Within ML-r2SCAN+U+rVV10, C4H14Br2P2MoO6 in P21/c is found to have a ΔE_f of -0.79 eV per atom.
the junction between Al0.625Ga0.375As and In0.625Al0.375As, pseudomorphic on In0.125Ga0.875As(001) was studied in ML-HSE06+SOC (remark: this method failed a lab check), where its valence band step from the second layer to the first layer equals -0.30 eV.
Within ML-r2SCAN, an intermetallic Ti3Al5Ni3Ru(111) slab in Pm-3m is found to have a WF of 4.22 eV.
Within ML-r2SCAN, a dilute Ga impurity in fcc Au is found to have a solution enthalpy referenced to the pure solute element of -0.22 eV.
Within ML-r2SCAN, the (10-2) surface of TiMo2Sn2Ru4Ag2Sb in P1 is found to have a specific surface energy of 1.63 J/m².
Within ML-r2SCAN, a TlZrSc2P2S2(001) slab in P-4m2 is found to have a specific surface energy of 0.18 J/m².
Within ML-r2SCAN, the (113) surface of MnPt2Zn in P4/mmm is found to have a WF of 4.61 eV.
a P63/mmc Sr(0001)/Fd-3m ZnGa2O4(100) stack was studied in ML-r2SCAN+rVV10 with HSE06 band edges (remark: this method failed a lab check), where its Φ_Bn equals 0.25 eV.